Estimates, from a fitted model

For each compound: ML-estimated average volume per atom [Å³]; ML-estimated Debye temperature [K]; ML-estimated Young's modulus [GPa]; ML-estimated bulk modulus B [GPa]; ML-estimated formation enthalpy [eV/atom]
W6O11F2 | 11.34, 362, 203, 211, -2.0
PtC2S4N3H8Br2 | 15.07, 193, 16.4, 12.2, -0.21
Tl7H6SeN2FBr (P-1) | 20.0, 122, 20.0, 20.1, -0.30
Zn0.6Ni0.4O | 9.74, 506, 187, 178, -1.6
SbGeP2O9 | 12.99, 425, 91, 46.3, -2.1
LiVSnS4 | 19.61, 306, 64, 48.7, -0.9
Ba3DyNi9Ge8 (barium dysprosium nickel germanide) | 18.03, 279, 99, 85, -0.55
W0.3Ni0.7C (tungsten nickel carbide) | 9.20, 516, 308, 276, 0.05
EuZn2Cr3As2P3 | 17.70, 320, 118, 78, -0.61
CrH3 (chromium hydride) | 6.75, 653, 145, 66, 0.09
Nd5Ge3Cl | 25.7, 245, 88, 66, -1.2
BaSrCaPd3O6 | 14.80, 308, 91, 91, -1.9
Ca2Fe2H2OF10 | 11.99, 395, 67, 52, -2.9
Si0.03Sn0.99Ge0.94S2.93Se0.1 | 24.7, 216, 35.4, 19.8, -0.47
Na2FeP2Se6 | 25.1, 177, 26.8, 23.6, -0.60
K2Zr0.03Pd0.97F6 (potassium zirconium palladium fluoride) | 14.87, 248, 32.8, 24.5, -2.4